Formula & Space group & Theory & K0 [GPa] \\
\hline
Ba2Ni2Ga & No. 25 & ML-r2SCAN+rVV10 & 33.4 \\
SrPtGeSi2 & No. 58 & ML-DFT-r2SCAN & 96 \\
Cu2HgO3 & No. 15 & ML-DFT-r2SCAN & 77 \\
Zr5Zn4CoCu7Pd3 & No. 218 & ML-DFT-r2SCAN & 143 \\